Machine-learning estimates for real and hypothetical materials (not calculations)

ML-r²SCAN run on PtHfTeSe6 [P1] finished: hole mass = 0.69 m_e
ML-r²SCAN run on trigonal K₃CaNp₂O₉ [No. 156] finished: hole mass = 19.0 m_e
ML-r²SCAN+rVV10 run on tetragonal HgCdGeS₄ [No. 82] finished: hole mass = 1.14 m_e
ML-r²SCAN+rVV10 run on monoclinic N₇H₈O [No. 4] finished: hole mass = 12.5 m_e
ML-r²SCAN run on monoclinic SrWPtO₅F₂ [No. 14] finished: hole mass = 2.39 m_e
ML-r²SCAN+U+rVV10 run on orthorhombic Cr₃Cl₅F [No. 65] finished: hole mass = 7.1 m_e
ML-r²SCAN+rVV10 run on CaLiScTe3 [P21/m] finished: hole mass = 0.51 m_e
ML-r²SCAN+rVV10 run on tetragonal AgBTe₂ [No. 122] finished: hole mass = 0.41 m_e
ML-r²SCAN+rVV10 run on rhombohedral C₂PBr₉ [No. 166] finished: hole mass = 3.2 m_e
ML-r²SCAN run on tetragonal BaNiC₂ [No. 76] finished: hole mass = 1.49 m_e
ML-r²SCAN+rVV10 run on monoclinic SrCuBiSe₃ [No. 11] finished: hole mass = 1.39 m_e
ML-HSE06 with spin-orbit coupling where it matters, averaged at 300 K, over all directions run on monoclinic CuAlSiSe₄ [No. 7], carriers: holes finished: mean hole mass in HSE06 = 1.30 mₑ
ML-r²SCAN+rVV10 run on cubic Fr₆Rb₅Tl₃Ru₂Cl₃₀ [No. 225] finished: hole mass = 4.6 m_e
ML-r²SCAN+U run on orthorhombic Al₂VO₅ [No. 63] finished: hole mass = 4.2 m_e
ML-r²SCAN+rVV10 run on Ba4Lu2Cd3S10 [Cmc21] finished: hole mass = 1.31 m_e
ML-r²SCAN run on triclinic Ti₃Si₅O₁₆ [No. 1] finished: hole mass = 7.7 m_e